Formula & Space group & Functional & Remark & Predicted min. direct gap [eV] \\
\hline
BiIn₂O₄F & P3₂ & ML-HSE06 & - & 3.90 \\
KAgCu2Br4 & I222 & ML-HSE06 & - & 3.35 \\
C₆Sr₁₂P₂S₄ & C2/m & ML-r2SCAN+rVV10 & - & 0.63 \\
Rb₂TiW₃O₁₂ & C2 & ML-HSE06 & - & 4.34 \\
Y₂Mg₂Te₄Se₃ & Pnma & ML-r2SCAN+rVV10 & - & 0.87 \\
Na₂CaTiO₄ & I4̄2m & ML-HSE06 & - & 5.90 \\
CsSmGeS₄ & P2₁2₁2₁ & ML-r2SCAN+rVV10 & 4f levels left out & 2.92 \\
Ba₃Cu₂O₄Cl₂ & I4/mmm & ML-r2SCAN & - & 0.98 \\
Rb₂PbTe₄ & Pnma & ML-r2SCAN+rVV10 & - & 0.91 \\
BaTeSe₂ & Imm2 & ML-r2SCAN+rVV10 & - & 0.98 \\
AgIn(SeO₃)₂ & Pnma & ML-HSE06 & - & 4.43 \\
CsZnInBr₄ & P2₁/m & ML-r2SCAN+rVV10 & - & 3.50 \\